Surrogate-model predictions

ML-estimated HSE06 run on monoclinic HfO2 (P21/c), La on the Hf sublattice immediately neighbouring a single P atom replacing O (remark: shallow levels aren't counted) finished: 0/-2 thermodynamic level (from VBM) = 2.93 eV
ML-HSE06 run on α-Al2O3, copper interstitial beside strontium replacing an aluminum atom (remark: shallow levels aren't counted) finished: 0/-2 ionization level above the VBM = 7.43 eV
ML-predicted HSE06 run on HfZrO4 (Pc), missing O atom beside Li in place of one Hf atom, an ordered alloy (remark: shallow levels aren't counted) finished: -1/-2 level, VBM-referenced = 4.71 eV
surrogate HSE06 run on wurtzite GaN (P63mc), nearest-neighbor pair of hafnium at a gallium site and a Cd_Ga substitution (remark: shallow levels aren't counted) finished: ε(+1/0) − E_V = 0.07 eV